Estimated by a model fitted to DFT

Compound & Theory & Remark & W_sep [J/m^2] \\
\hline
Ag(111)–ZrO2(110) (polar orthorhombic hafnia type) interface & ML-estimated r²SCAN+rVV10 & this method failed a lab check: a work of adhesion's change between two substrates & 0.92 \\
trigonal Zr5Te6(10-10)/tetragonal CoPt(101) & ML-estimated r²SCAN+rVV10 & - & 2.39 \\
Fd-3m LaRu2(111) on Cmcm BaPdS2(110) & ML-estimated r²SCAN+rVV10 & this method failed a lab check: work of separation & 1.75 \\
cubic LaMg(100)/tetragonal InGaP2(112) [zincblende (110)] & ML-estimated r²SCAN+rVV10 & this method failed a lab check: work of separation & 2.06 \\